However they are worded, all statements below give machine-learned estimates of the named method's results, not calculations or measurements. Some random noise has been added.

Here the binding energy (positive if they attract) (between neutral defects) for the (Al_i–Ni_Ge) defect complex in zinc-blende Si0.5Ge0.5 (ordered alloy phase) is given by ML-predicted HSE06 as 2.6 eV.
Note that the ML-predicted r2SCAN interface segregation energy for Nb3Ge (A15) on SiGe(110) with the Nb_i defect at the interface (remark: an idealized interface) is about -2.70 eV.
ML-predicted r2SCAN | VIr (relaxed from COD 2310206) on Si(111) with an interstitial Al atom at the interface (remark: an idealized interface) | interfacial segregation energy (energy at the preferred interface site, taking the semiconductor interior as zero) | -2.37 eV
[ML-predicted HSE06] The E_bind for neutral pair from neutral constituents (positive = bound) for the chromium–manganese complex (Cr(Si)–Mn(Si)) in zinc-blende SiGe (modeled as an ordered alloy) is 0.43 eV.
Applied to Si containing an interstitial Ni atom attached to a dopant-vacancy complex of composition C4V, ML-predicted HSE06 gives the incremental binding energy (separate cluster and interstitial minus the combined complex, all neutral) as 0.82 eV.
For a system consisting of Br on Si's site next to interstitial Cr in zinc-blende SiGe (F-43m, an ordered alloy), the ML-predicted HSE06 E_bind (energy cost of separating the pair) for neutral defects is 1.53 eV.
The ML-predicted r2SCAN+rVV10 data give the relaxed separation work for an interface holding Si at 6.3 atoms per nm² between Au(111) and O-terminated PdCoO2(0001) (remark: this method has passed no lab check, and failed one on pairs that react) as 2.5 J/m^2.
This section concerns the Co(0001)/N-terminated MoN(11-20) interface after the addition of H at a coverage of 0.52 ML (remark: not checked against measurements), whose relaxed interfacial work of separation in ML-predicted r2SCAN is 1.3 J/m^2.
For TaN-terminated tungsten carbide-type TaN(10-11) coated with K(110), with a sheet density of 6.5e14 S atoms per cm² at the boundary (remark: this method has passed no lab check, and failed one on pairs that react), we find the ML-predicted r2SCAN+rVV10 work of separation (relaxed, with the impurity staying on whichever surface gives the lower energy) to be about 1.80 J/m^2.
Density functional theory with ML-predicted r2SCAN puts the work of separation after relaxation for Ni(001) on N-terminated ε-TaN-type TaN(11-21) with O impurities at 1.1e15 cm⁻² trapped beneath the film (remark: not checked against measurements) at 0.73 J/m^2.
Estimated binding energy of the complex (positive if bound) for neutral defects for a vacancy of Zn next to interstitial Ag in zinc-blende ZnS (F-43m) (ML-predicted HSE06): 5.1 eV.
In the ML-predicted HSE06 description of the zinc-manganese pair (Zn_Hf–Mnᵢ) in monoclinic ordered Hf₀.₅Zr₀.₅O₂ (Pc, monoclinic, compositionally ordered alloy), the Eb (positive = bound) for neutral pair from neutral constituents is 6.38 eV.
Within ML-predicted r2SCAN, the work of separation for a layer of Cu(111) on a substrate of Mo2N(001) with N at an areal density of 3.7 nm^-2 sandwiched between them (remark: not checked against measurements) comes to 1.8 J/m^2.
The ML-predicted HSE06 number for the binding energy (drop in energy from two distant neutral defects to one neutral pair) of a defect pair in 1L MoSe2 with Na occupying one Mo site next to the Br_Se substitutional defect is 2.4 eV.
In the ML-predicted r2SCAN+rVV10 description of a film of Ga(010) on Nb2O5(111) with 1.62 ML of C at the interface (remark: this method failed a lab check: a work of adhesion's change between two substrates), the film-substrate work of separation (including relaxation, with the impurity remaining on the surface where it is more stable) is about 0.54 J/m^2.
With ML-predicted r2SCAN, the relaxed separation energy per unit area for Cr(110) on LaScO3(100) with C at a dose of 1.2e15 cm^-2 trapped beneath the film (remark: not checked against measurements) is 0.9 J/m^2.
